Estimated by a model fitted to DFT

Task: estimate the ML-HSE06 result for Mo at a site normally held by Al and substitutional Ti on the Al site side by side in α-Al2O3 (remark: shallow levels aren't counted).
Answer: distance of the +1/0 level below the conduction band 3.88 eV

Task: estimate the ML-estimated HSE06 result for I at a site normally held by O adjacent to one Nb atom in place of a host Hf atom in HfO2 (Pca21).
Answer: binding energy of the +1 complex 0.58 eV

Q: What does estimated HSE06 give for the Al vacancy with a single Al vacancy as its nearest neighbour in wurtzite AlN (P63mc)?
A: The E_B (neutral) is 0.84 eV.

Task: estimate the ML-estimated r2SCAN result for Mn migration by the interstitial mechanism in SiC (P63mc) (4H, charge +3).
Answer: migration energy 2.9 eV

Task: estimate the surrogate HSE06 result for a Fe_Zr substitution paired with a Sr_Zr substitution in monoclinic ZrO2 (P21/c).
Answer: binding energy associated with Fe_Zr(0) + Sr_Zr(-2) → Fe_Zr–Sr_Zr(-2) 0.6 eV

Q: What does ML-estimated HSE06 give for Mn on La's site next to interstitial Na in hexagonal La2O3 (P-3m1)?
A: The binding energy for E_F pinned at the conduction band's bottom is 0.68 eV.

Task: estimate the surrogate HSE06 result for vanadium (V, which isn't a vacancy) on C's site next to interstitial N in C (Fd-3m).
Answer: binding energy E_b (vanadium_C^× + N_i′ -> (vanadium_C–N_i)′, energy cost of separating the pair) 2.24 eV

Task: estimate the estimated HSE06 result for Ag on Si's site next to interstitial Fe in diamond cubic Si (Fd-3m).
Answer: binding energy for all-neutral constituents 1.07 eV

Task: estimate the ML-predicted HSE06 result for carbon on the gallium site beside substitutional silver on the gallium sublattice in wurtzite GaN (remark: shallow levels aren't counted).
Answer: (+1/0) level measured from the valence band maximum 0.74 eV

Q: What does ML-estimated HSE06 give for interstitial Ni directly beside a single Mg atom replacing Ga in zinc-blende GaAs (F-43m)?
A: The binding energy (positive if they attract) (between neutral defects) is 0.77 eV.

Task: estimate the ML-estimated HSE06 result for a niobium atom occupying a tin site next to a Si_Sn substitution in rutile SnO2 (P42/mnm) (remark: shallow levels aren't counted).
Answer: +2/+1 charge-state transition energy above the VBM 0.22 eV

Task: estimate the ML-HSE06 result for an interstitial Mn atom next to Mg at a site normally held by Hf in Hf0.5Zr0.5O2 in hafnia's polar orthorhombic form, with Hf and Zr in alternate (001) planes (remark: shallow levels aren't counted).
Answer: -1/-2 level relative to the VBM 4.14 eV